Estimates, from a fitted model

# ML-estimated band gap energy [electron volts]; ML-estimated heat conductivity [W/(m K)]; ML-estimated bulk modulus [gigapascals]; ML-estimated high-frequency dielectric constant; ML-estimated H_V [gigapascals]
KNdSe$_{0.16}$Te$_{1.84}$ (R$\bar{3}$m): 2.10 1.50 29.1 6.2 1.31
Zn$_{4.36}$GaSn$_{0.64}$O$_{7}$: 3.05 8.9 152 3.66 6.4
Eu2MnNiO6: 1.46 3.45 170 6.3 10.8
NaZn2TiSi2O8F: 3.88 1.74 102 3.03 7.0
Si$_{0.02}$Ge$_{0.98}$P (C2/m): 1.00 13.6 36.2 12.1 1.88
Gd(InTe2)3: 0.70 0.64 30.0 10.5 1.58
NdMg$_{3}$Sb$_{3}$: 0.54 2.72 43.2 11.8 2.59
Al$_{3}$CuS$_{5}$: 2.97 2.73 85 5.8 4.40
Cs$_{3}$Bi$_{1.5}$Sb$_{0.5}$Br$_{9}$: 2.47 0.235 13.2 4.29 0.58
Cu6AsS5Br: 1.50 0.90 67 7.7 1.96
gallium dibromide: 3.96 2.10 12.3 3.75 0.56
CuSb2MoO7: 1.71 1.79 49.9 6.1 4.43
Hf$_{0.16}$Ti$_{0.84}$Se$_{2}$: 0.08 2.68 39.7 14.9 1.48
La(AlS$_{2}$)$_{3}$: 3.21 1.24 56 5.7 3.32
Zn$_{0.97}$Ni$_{0.03}$O: 3.33 22.7 142 3.75 4.74
Na$_{2}$MgO$_{2}$: 4.65 7.6 75 2.63 3.68